# Surrogate-model predictions for known or invented materials (not simulated directly)

At the ML-DFT (r2SCAN) level, CeAsO (space group I4/mmm) shows an estimated E<sub>g</sub> of 0.00 eV.
According to ML-DFT (r2SCAN), TaPt<sub>5</sub>Zn<sub>4</sub> (space group P4/mmm, No. 123) has an estimated E<sub>g</sub> of 0.00 eV.